monoclinic Lu2 Ni1 O4 in Cm was studied in ML-r²SCAN+U+rVV10, where its bulk modulus equals 163 GPa.
Within ML-r²SCAN, Li2PbMg3O6 in C2/m is found to have a bulk modulus of 115 GPa.
Within ML-r²SCAN with HSE06 band edges, Cd₂SeTe (001) with a niobium monoxide overlayer (remark: this method failed a lab check) is found to have an n-SBH of 0.10 eV.
orthorhombic K2 P2 Pt1 in Cmcm was studied in ML-HSE06, where its electronic dielectric constant equals 6.82.
PdSn on 6H-SiC(000-1) was studied in ML-r²SCAN, where its interfacial energy equals 1.68 J m-2.
Within ML-RPBE, the (101̄3) hexagonal As1 B1 Ta2 surface in P6₃/mmc is found to have an E_ads(S) from RPBE of -2.57 eV.
the zirconium silicon selenide/monolayer MoSSe (Se side down) contact was studied in ML-r²SCAN+rVV10, where its unrelaxed interfacial cleavage energy equals 0.30 J m-2.
Within ML-r²SCAN, hexagonal C2 Sc4 Si1 Sn1 in P6̄m2 is found to have a bulk modulus of 106 GPa.